Approximate values: calculated results with some random noise added.

[approximate HSE06] The association energy (energy cost of separating the pair) for neutral defects for the Br_{Te}–V_{Cd} center in sphalerite-type cadmium(II) telluride is about 1.73 eV.
With the approximate HSE06 functional, the association energy (energy cost of separating the pair) for neutral defects for the S_{O}–Sr_{Hf} center in monoclinic hafnium dioxide (remark: the host may rearrange around Sr_Hf(0)) works out to about 3.0 eV.
The association energy (energy cost of separating the pair) for neutral defects obtained with approximate HSE06 for the N_{O}–H_{i} center in zircon-type hafnium(IV) silicate is 6.41 eV.
We consider the Al_{C}–Sn_{C} center in cubic diamond (carbon), for which the approximate HSE06 association energy (energy cost of separating the pair) for neutral defects is 0.27 eV.
The approximate HSE06 data give the association energy (energy cost of separating the pair) for neutral defects for the N_{O}–N_{O} center in monoclinic hafnium zirconate (#7, an ordered alloy) as 1.78 eV.
Our approximate HSE06 estimate of the association energy (energy cost of separating the pair) for neutral defects for Mg on Si's site next to Ti on Si's site in 4H-SiC (P63mc) is 0.41 eV.
For the association energy (energy cost of separating the pair) for neutral defects of La on Hf's site next to Zr on Hf's site in HfO2 (Pca21), approximate HSE06 yields about -0.3 eV.
Within approximate HSE06, the association energy (energy cost of separating the pair) for neutral defects for the Mg_{Zn}–Sn_{Ga} center in monoclinic indium gallium zinc oxide (#10, an ordered alloy) comes to about -0.07 eV.
Here the association energy (energy cost of separating the pair) for neutral defects for Be on Ga's site next to C on O's site in beta-Ga2O3 (C2/m) is given by approximate HSE06 as about 1.08 eV.
We report the approximate HSE06 association energy (energy cost of separating the pair) for neutral defects for the F_{O}–In_{Hf} center in monoclinic hafnium dioxide as 5.6 eV.
Within approximate HSE06, the association energy (energy cost of separating the pair) for neutral defects for the In_{Si}–Te_{Si} center in diamond cubic elemental silicon comes to about 1.68 eV.
